# Machine-learning estimates for real and hypothetical materials

non-crystalline Al0.6P0.16Mg0.13Si0.11O1.65 was studied in ML-r²SCAN with HSE06's shift (remark: a learned potential made the glass; this method failed a lab check), where its estimated Tauc band gap equals 6.07 eV. Within ML-DFT-r2SCAN, the (10-11) trigonal AgZnRhF6 surface (space group P-31c, no. 163) is found to have a surface energy per unit area of 0.56 J/m². Pd3P on top of diamond(100) was studied in ML-r²SCAN with HSE06 band edges (remark: this method failed a lab check), where its Ec − EF at the interface equals 4.37 eV. non-crystalline Ag4Pb9Se68Te19 was studied in ML-DFT-r2SCAN (remark: a learned potential made the glass), where its static dielectric constant equals 21.3.